Within ML-r2SCAN, Lu3GeS2 (Immm) (remark: probably metallic, and in good metals electrons carry most of the heat) is found to have a minimum lattice thermal conductivity of 0.735 W/(m K).

Within ML-r²SCAN+rVV10, MnSb2Se4 (C2/m) is found to have a minimum lattice thermal conductivity of 0.366 W/(m K).

Within ML-r2SCAN, intermetallic Sc4Co3Rh (Pmmm) (remark: probably metallic, and in good metals electrons carry most of the heat) is found to have a minimum lattice thermal conductivity of 1.10 W/(m K).

the copper manganese hafnium sulfide Cu2MnHfS4 (Cc) was studied in ML-r²SCAN+rVV10, where its minimum lattice thermal conductivity equals 0.687 W/(m K).

La2V3Zn4Ni8Pd14 (R3) was studied in ML-r2SCAN (remark: probably metallic, and in good metals electrons carry most of the heat), where its minimum lattice thermal conductivity equals 0.86 W/(m K).

C32H30Cu2N6O6 (P-1) was studied in ML-r²SCAN+rVV10, where its minimum lattice thermal conductivity equals 0.99 W/(m K).

the actinium gallium oxide AcGaO3 (P63cm) was studied in ML-r2SCAN, where its minimum lattice thermal conductivity equals 0.99 W/(m K).

Within ML-r2SCAN, the lanthanum tantalum iridium germanide La2TaIrGe4 (Amm2) (remark: probably metallic, and in good metals electrons carry most of the heat) is found to have a minimum lattice thermal conductivity of 0.633 W/(m K).

Within ML-r2SCAN, MnAl (C2/m) (remark: probably metallic, and in good metals electrons carry most of the heat) is found to have a minimum lattice thermal conductivity of 1.33 W/(m K).

intermetallic Ca3Sc4Sn4 (I-43m) was studied in ML-r2SCAN (remark: probably metallic, and in good metals electrons carry most of the heat), where its minimum lattice thermal conductivity equals 0.593 W/(m K).

intermetallic Ba2Sr6Ga (Pmm2) was studied in ML-r2SCAN (remark: probably metallic, and in good metals electrons carry most of the heat), where its minimum lattice thermal conductivity equals 0.225 W/(m K).

Within ML-r2SCAN, the cerium copper antimonide CeCu6Sb (P4/mmm) (remark: probably metallic, and in good metals electrons carry most of the heat) is found to have a minimum lattice thermal conductivity of 0.753 W/(m K).

Within ML-r2SCAN, intermetallic MnZn2Fe2Pt6 (P21) (remark: probably metallic, and in good metals electrons carry most of the heat) is found to have a minimum lattice thermal conductivity of 0.802 W/(m K).

intermetallic LaAuZrAl2 (Imm2) was studied in ML-r2SCAN (remark: probably metallic, and in good metals electrons carry most of the heat), where its minimum lattice thermal conductivity equals 0.663 W/(m K).

Within ML-r2SCAN, the lanthanum platinum rhodium silicide LaPtRhSi2 (I-4m2) (remark: probably metallic, and in good metals electrons carry most of the heat) is found to have a minimum lattice thermal conductivity of 0.821 W/(m K).

RhZn2Al3 (Im-3m) was studied in ML-r2SCAN (remark: probably metallic, and in good metals electrons carry most of the heat), where its minimum lattice thermal conductivity equals 1.11 W/(m K).

intermetallic Zn3Cu4Ga2 (C2/m) was studied in ML-r2SCAN (remark: probably metallic, and in good metals electrons carry most of the heat), where its minimum lattice thermal conductivity equals 0.88 W/(m K).

Within ML-r2SCAN, La2Y9GaAgIrC6 (P1) (remark: probably metallic, and in good metals electrons carry most of the heat) is found to have a minimum lattice thermal conductivity of 0.705 W/(m K).

Within ML-r2SCAN, Ti6NbIr5 (Immm) (remark: probably metallic, and in good metals electrons carry most of the heat) is found to have a minimum lattice thermal conductivity of 0.99 W/(m K).

LaScSiSeO4 (Ama2) was studied in ML-r2SCAN, where its minimum lattice thermal conductivity equals 1.13 W/(m K).

the calcium silver bismuth selenide Ca3AgBiSe5 (C2/c) was studied in ML-r²SCAN+rVV10, where its minimum lattice thermal conductivity equals 0.559 W/(m K).

Within ML-r2SCAN, the barium magnesium silver germanide Ba6Mg3Ag2Ge5 (P63/mmc) (remark: probably metallic, and in good metals electrons carry most of the heat) is found to have a minimum lattice thermal conductivity of 0.449 W/(m K).

Within ML-r²SCAN+rVV10, the strontium lanthanum gallium selenide Sr2LaGaSe5 (P-1) is found to have a minimum lattice thermal conductivity of 0.464 W/(m K).

intermetallic PdZnIn (Cmcm) was studied in ML-r2SCAN (remark: probably metallic, and in good metals electrons carry most of the heat), where its minimum lattice thermal conductivity equals 0.683 W/(m K).